# A fitted model's guesses for materials that may not exist (not simulated directly)

At the ML-r2SCAN level, a neutral Mg monovacancy in hexagonal Pd3Mg7 in No. 186 (Mg-rich) shows a defect formation energy of 1.24 eV.
At the ML-HSE06 level, the Y self-interstitial in orthorhombic IrYSe3 in No. 62 (remark: further charges may be stable) shows a transition level above valence band (+1/0) of 1.23 eV.
According to ML-HSE06+SOC, In0.6875Al0.3125P0.8125Sb0.1875/In0.5Al0.1875Ga0.3125As on InP(001) (remark: this method failed a lab check) has a hole barrier from the first layer into the second of -0.08 eV.
According to ML-r2SCAN, the YRh/gallium nitride (000-1) metal-semiconductor junction has an interface energy of 0.96 J/m².
According to ML-r2SCAN+rVV10 with HSE06 band edges, P63/m Si3N4(0001) on R-3m GeSb2Te4(0001), fit 2 has a valence offset (film less substrate) of -1.00 eV.
At the ML-HSE06 level, the (110) surface of Y4WOS6 in Pmn21 (from the bulk band edges) shows an ionization energy of 4.69 eV.
At the ML-HSE06 level, cubic NiCr4MnO8 in No. 215 shows an estimated band gap of 3.79 eV.
At the ML-r2SCAN+rVV10, quasi-harmonic to first order level, Chevrel phase Mo6EuS8 shows a mean linear thermal expansion at 300 K by r2SCAN of 9.4 10⁻⁶/K.
According to ML-PBE0, monoclinic MgH2P2O7 in No. 15 has a static permittivity of 5.51.
According to ML-r2SCAN with HSE06's shift, amorphous Si89Mg11 oxynitride with 60% N (remark: a learned potential made the glass; this method failed a lab check) has an estimated Tauc gap of 4.99 eV.
According to ML-r2SCAN+rVV10 with HSE06 band edges, the tetragonal strontium molybdate (001)/cubic zinc sulfide (110) heterointerface has a valence offset (film less substrate) of -2.42 eV.
According to ML-RPBE, the (1 0 2) surface of tetragonal In2FeMn in No. 123 has an adsorption energy of COOH by RPBE of -0.50 eV.
At the ML-r2SCAN level, tetragonal ScTi2Sb3Au3 in No. 99 shows an estimated band gap of 0.00 eV.
According to ML-HSE06, the (0 1 0) surface of monoclinic C8H8Br2CoN2S2 in No. 15 (from the bulk band edges) has an ionization energy of 6.62 eV.
At the ML-r2SCAN+rVV10 level, the (230) surface of Ag2BScSe4 in Pmn21 shows a surface energy of 0.37 J/m2.
According to ML-HSE06, a Si-on-Ga antisite defect in monoclinic Ga2Si2O7 in No. 15 (remark: further charges may be stable) has a transition level above valence band (0/-1) of 5.54 eV.
According to ML-r2SCAN+rVV10 with HSE06 band edges, Li on Cd's site in Cd4TeSeS2 in I-42m (remark: further charges may be stable) has a transition level above valence band (0/-1) of 0.16 eV.
According to ML-r2SCAN, orthorhombic TiCa2S4 in No. 65 (remark: without LO-TO splitting) has a top optical phonon of 327 cm-1.
At the ML-r2SCAN+rVV10 level, a bilayer of VO2Cl (remark: this method failed a lab check) shows a work of separation of 0.235 J/m².
According to ML-r2SCAN, the (1 0 0) surface of monoclinic Sr2HgO3 in No. 12 has a surface energy of 0.43 J/m2.
According to ML-r2SCAN, the (1 1 1) surface of tetragonal VGeAs in No. 129 has an adsorption energy of H by r2SCAN of -0.30 eV.
At the ML-r2SCAN with hybrid band edges level, the a-Ba0.7Zr0.3O1.3–silicon interface (remark: a learned potential made the glass; this method failed a lab check) shows an electron barrier of 1.22 eV.
According to ML-r2SCAN+rVV10 with HSE06 band edges, the cubic lanthanum hafnate (110)/monoclinic lanthanum disilicate (001) heterointerface has a valence offset (film less substrate) of 0.54 eV.
According to ML-r2SCAN, tetragonal Al5Co4Li3 in No. 123 has a plasma frequency of 3.45 eV.
At the ML-HSE06 level, ZrPdP in Pnma shows an estimated band gap of 0.00 eV.
At the ML-r2SCAN+rVV10 level, tetragonal Pd4Hf3Sb4 in No. 121 shows an energy of formation of -0.74 eV/atom.
According to ML-r2SCAN+rVV10 with HSE06 band edges, the indium monoselenide (0001) [P63/mmc]/fluorite calcium fluoride (111) heterointerface has a valence offset (film less substrate) of 3.93 eV.
At the ML-HSE06 level, the (1 0 0) surface of triclinic SnP2O3Br8 in No. 2 (from the bulk band edges) shows an ionization energy of 7.40 eV.
At the ML-r2SCAN level, a dilute Mn solute in Pd in Fm-3m shows a heat of solution from its element of -1.64 eV.
According to ML-r2SCAN, Rb3YSbPRu2O10 in Fm-3m has an energy of formation of -1.94 eV/atom.
At the ML-r2SCAN level, the (0 0 1) surface of triclinic HfNiGe2O7 in No. 1 (from the bulk band edges) shows an ionization energy of 7.97 eV.
At the ML-r2SCAN level, Fe in Cu at 750 K shows a free energy of segregation to grain boundaries of -0.14 eV.